ML-r2SCAN+rVV10 predicts that Ba8YBi8Te3 (R3m, #160) has a predicted E_gap with SO coupling of 0.00 eV.
ML-DFT (r2SCAN) predicts that Y2Au2In3 (C2/m, #12) has an imaginary part of the dielectric constant due to interband transitions at 0.5 eV of 61.
ML-DFT (r2SCAN) gives YbZnAl (P63mc) a binding energy per atom relative to free atoms (SOC included) of 2.85 eV atom⁻¹.
ML-DFT (r2SCAN) gives Ba2TaNbSb2O12 (P312, #149) a binding energy of the electron polaron of 200 meV.